Estimates from a network trained on simulations for possibly hypothetical materials (not simulated directly)

According to ML-r2SCAN with hybrid band edges, the InLaO$_{3}$/Si insulator-semiconductor interface (remark: a learned potential made the glass; this method failed a lab check) has an electron tunneling barrier of 0.14 eV.
According to ML-r2SCAN with hybrid band edges, the Sc$_{0.9}$Nd$_{0.1}$O$_{1.29}$N$_{0.14}$/InAs insulator-semiconductor interface (remark: a learned potential made the glass; this method failed a lab check; 4f levels left out) has an electron tunneling barrier of 3.12 eV.
At the ML-r2SCAN with hybrid band edges level, the Al$_{0.5}$Sn$_{0.5}$O$_{1.5}$N$_{0.17}$/monolayer WSe$_{2}$ insulator-semiconductor interface (remark: a learned potential made the glass; this method failed a lab check) shows an electron tunneling barrier of -0.85 eV.
At the ML-r2SCAN with hybrid band edges level, the Zr$_{0.8}$Al$_{0.2}$O$_{1.9}$/Si insulator-semiconductor interface (remark: a learned potential made the glass; this method failed a lab check) shows an electron tunneling barrier of 1.21 eV.
According to ML-r2SCAN with hybrid band edges, the Ta$_{0.9}$Pr$_{0.1}$O$_{2.4}$/GaN insulator-semiconductor interface (remark: a learned potential made the glass; this method failed a lab check; 4f levels left out) has an electron tunneling barrier of 1.36 eV.
According to ML-r2SCAN with hybrid band edges, the TiO$_{1.45}$N$_{0.36}$/Si insulator-semiconductor interface (remark: a learned potential made the glass; this method failed a lab check) has an electron tunneling barrier of -0.14 eV.
According to ML-r2SCAN with hybrid band edges, the Ti$_{0.8}$Si$_{0.2}$O$_{1.71}$N$_{0.19}$/Si insulator-semiconductor interface (remark: a learned potential made the glass; this method failed a lab check) has an electron tunneling barrier of 0.23 eV.
At the ML-r2SCAN with hybrid band edges level, the Ge$_{x}$Si$_{1-x}$O$_{2}$ (x = 0.8)/4H-SiC insulator-semiconductor interface (remark: a learned potential made the glass; this method failed a lab check) shows an electron tunneling barrier of 0.52 eV.
According to ML-r2SCAN with hybrid band edges, the ScPO$_{4}$/monolayer WSe$_{2}$ insulator-semiconductor interface (remark: a learned potential made the glass; this method failed a lab check) has an electron tunneling barrier of 1.92 eV.
At the ML-r2SCAN with hybrid band edges level, amorphous Ta0.6Al0.4O2.1 on InAlAs2 (remark: a learned potential made the glass; this method failed a lab check) shows an electron tunneling barrier of 1.31 eV.
According to ML-r2SCAN with hybrid band edges, the Sc$_{0.7}$Mg$_{0.3}$O$_{1.35}$/monolayer MoS$_{2}$ insulator-semiconductor interface (remark: a learned potential made the glass; this method failed a lab check) has an electron tunneling barrier of 3.08 eV.
At the ML-r2SCAN with hybrid band edges level, the Y$_{0.9}$Ti$_{0.1}$O$_{1.13}$N$_{0.28}$/GaN insulator-semiconductor interface (remark: a learned potential made the glass; this method failed a lab check) shows an electron tunneling barrier of 1.16 eV.